Surrogate-model predictions

Compound, Space group, System, Method, Remark, Result
β-Si3N4, P63/m, Ge_Si-P_Si pair, estimated HSE06, shallow levels aren't counted, transition level below conduction band (-1/-3) 0.79 eV
zinc-blende GaSb, -, Zr_Ga substitutional defect directly beside a single O atom replacing Sb, ML-HSE06, shallow levels aren't counted, +2/0 thermodynamic level below the CBM 0.71 eV
"Hf0.5Zr0.5O2 in hafnia's polar orthorhombic form, with Hf and Zr in alternate (001) planes", -, substitutional N on the O site and a single Fe atom replacing Zr on neighbouring sites, ML-HSE06, shallow levels aren't counted, transition level below conduction band (+4/+3) 4.52 eV
rhombohedral LaAlO3, R-3c, first-neighbour pair formed by the Cu interstitial and one Cr atom in an interstitial position, ML-HSE06, shallow levels aren't counted, transition level below conduction band (+5/+4) 3.88 eV
tetragonal SrTiO3, I4/mcm, Al_Sr-Zn_Sr complex, ML-HSE06, shallow levels aren't counted, depth of the +3/+2 level below the CBM 3.04 eV
bulk hexagonal BN, -, Al_B-In_B complex, ML-HSE06, shallow levels aren't counted, E_C − ε(0/-1) 0.9 eV
wurtzite AlN, P63mc, interstitial Li next to interstitial N, surrogate HSE06, shallow levels aren't counted, CBM-referenced depth of ε(0/-2) 1.22 eV
MgO, Fm-3m, C_Mg-Sn_Mg pair, ML-predicted HSE06, shallow levels aren't counted, depth of the +4/+2 level below the CBM 3.4 eV
α-quartz SiO2, P3221, Ge on Si's site next to Zn on Si's site, ML-predicted HSE06, shallow levels aren't counted, 0/-1 level below the conduction band minimum 5.92 eV
4H-SiC, -, complex of P on the C sublattice and the Si vacancy at nearest-neighbour separation, estimated HSE06, shallow levels aren't counted, transition level below conduction band (-2/-3) 0.36 eV
2H-WSe2, P63/mmc, N_Se-Na_W complex, ML-HSE06, shallow levels aren't counted, -1/-2 thermodynamic level below the CBM 0.68 eV